Output of a DFT surrogate for materials that may not exist.

When an InxAl1−xAs (x = 0.3125)/In0.625Al0.3125Ga0.0625P heterostructure on Al0.75Ga0.25As(001) is calculated with ML-HSE06+SOC (remark: this method failed a lab check), the electron barrier from the first layer into the second is 0.0 eV.